Output of a DFT surrogate for materials that may not exist:

crystal, space group, method, estimated band gap [eV]
CsNbPS6, P21/c, ML-r2SCAN+rVV10, 1.68
IrW2Au6S12O48, P-1, ML-r2SCAN meta-GGA, 0.37